Surrogate-model predictions

surrogate DFT-HSE06 gives the Br-Al pair (Br_O–Al_Hf) in monoclinic HfO₂ (#14) a binding energy (positive if they attract) (Fermi level at mid-gap) of 1.7 eV.

ML-predicted DFT-HSE06 predicts that Mn on C's site next to Pt on Si's site in 4H-SiC (P63mc) has a binding energy (positive if they attract) (Mn_C(-1) + Pt_Si(-2) → Mn_C–Pt_Si(-3)) of 1.11 eV.